| Compound | Functional | Interfacial energy [J m-2] |
|---|---|---|
| MoB/SiGe(110) stack | ML-r2SCAN | 1.54 |
| ZrTa<sub>3</sub>/GaN(0001) stack | ML-r2SCAN | -1.19 |
| LaSe/Si(111) stack | ML-r2SCAN | 0.74 |
| YGa<sub>2</sub>/N-terminated diamond(110) stack | ML-r2SCAN | 4.80 |